Properties predicted by machine learning for known or invented materials (not calculations)

Within ML-r2SCAN, amorphous AlTiSrOx (Al:Ti:Sr = 44:33:23) (remark: a learned potential made the glass) is found to have a static dielectric constant of 12.9.